Estimates for ideal, clean interfaces

compound, theory, remark, work of separation [J/m²]
ZrC (100) [Fm-3m] on BiScO3 (010) [Cc], ML-predicted r2SCAN+rVV10, this method failed a lab check: work of separation, 1.82
NbAs (001) [I4_1md] on Bi2O2S (021) [Pnnm], ML-predicted r2SCAN+rVV10, this method failed a lab check: work of separation, 2.08
NdZn (111) [Pm-3m] on Cr3Si (100) [Pm-3n], ML-predicted r2SCAN+rVV10, -, 3.16
Fd-3m TiW(110) [bcc (110)] on P2/c InTaO4(110), ML-predicted r2SCAN+rVV10, this method failed a lab check: work of separation, 2.55
GaAs (100) [F-43m] on PrSF (001) [P4/nmm], ML-predicted r2SCAN+rVV10, -, 0.94
P42/n Zr3Si(100) on Fd-3m ZrMo2(100), ML-predicted r2SCAN+rVV10, -, 4.39
CuAu(101) on Pd2Si(10−11) (Fe2P structure), ML-predicted r2SCAN+rVV10, "this method has passed no lab check, and failed one on pairs that react", 2.37
Al (100) [Fm-3m] on BaTe (100) [Fm-3m], ML-predicted r2SCAN+rVV10, this method failed a lab check: work of separation, 0.52
Ti5Al2C3 (0001) [R-3m] on VB2 (10-11) [P6/mmm], ML-predicted r2SCAN+rVV10, -, 4.72
LaS (100) [Fm-3m] on Pb2O3 (10-1) [P2_1/c], ML-predicted r2SCAN+rVV10, this method failed a lab check: work of separation, 3.91
Ba (110)/anatase-structured TiO2 (001) interface, ML-predicted r2SCAN+rVV10, this method failed a lab check: a work of adhesion's change between two substrates, 1.9
AlInN2 (100) [Pmc2_1] [wurtzite (11-20)] on BaWO4 (001) [I4_1/a], ML-predicted r2SCAN+rVV10, -, 1.8
CoF2 (110) [P4_2/mnm] on MnF2 (110) [P4_2/mnm], ML-predicted r2SCAN+rVV10, -, 1.49
Mo (100) [Im-3m] on W2B (001) [I4/mcm], ML-predicted r2SCAN+rVV10, -, 5.58
Bi4Se3 (0001) [R-3m] on TiRe (111) [Pm-3m], ML-predicted r2SCAN+rVV10, -, 2.75
Im-3m Li(110) on Pm-3n Nb3Pt(111), ML-predicted r2SCAN+rVV10, -, 2.43
P21/m ZrTe3(001) on Pm-3m ScRh3(100), ML-predicted r2SCAN+rVV10, -, 2.17
ZrRh3 (100) [Pm-3m] on ZrB2 (11-20) [P6/mmm], ML-predicted r2SCAN+rVV10, -, 4.9
P63/mmc V2GaC(0001) on Pm-3m PdCu3(100), ML-predicted r2SCAN+rVV10, -, 4.58
VTc (111) [Pm-3m] on Sb2Te2Se (0001) [R-3m], ML-predicted r2SCAN+rVV10, this method failed a lab check: work of separation, 2.27
ZrMo2 (110) [Fd-3m] on TlBr (110) [Pm-3m], ML-predicted r2SCAN+rVV10, this method failed a lab check: work of separation, 1.56
TmN (100) [Fm-3m] on Cu3TaS4 (100) [P-43m], ML-predicted r2SCAN+rVV10, -, 1.13
Zr2InN (0001) [P6_3/mmc] on ScCl3 (0001) [R-3], ML-predicted r2SCAN+rVV10, this method failed a lab check: work of separation, 0.44
Ti2O (0001) [P-3m1] on Ir (111) [Fm-3m], ML-predicted r2SCAN+rVV10, -, 6.63
RuAl (110) [Pm-3m] on Mo2GaC (0001) [P6_3/mmc], ML-predicted r2SCAN+rVV10, -, 5.35
CoSi2 (110) [Fm-3m] on Ta3AlC2 (0001) [P6_3/mmc], ML-predicted r2SCAN+rVV10, -, 4.72
InTe (111) [Fm-3m] on Ni3C (01-12) [R-3c], ML-predicted r2SCAN+rVV10, -, 2.55
GeTe (11-20) [R3m] on CuInO2 (01-12) [R-3m], ML-predicted r2SCAN+rVV10, -, 0.77
Fe (110) [Im-3m] on Ba3V2O8 (01-12) [R-3m], ML-predicted r2SCAN+rVV10, this method failed a lab check: work of separation, 0.9
Hf (10-11) [P6_3/mmc] on V2AlC (0001) [P6_3/mmc], ML-predicted r2SCAN+rVV10, -, 4.27
Hf (0001)/Li3PO4 (110) interface, ML-predicted r2SCAN+rVV10, this method failed a lab check: a work of adhesion's change between two substrates, 0.85
YNi2 (100) [Fd-3m] on AuZn (100) [Pm-3m], ML-predicted r2SCAN+rVV10, -, 3.19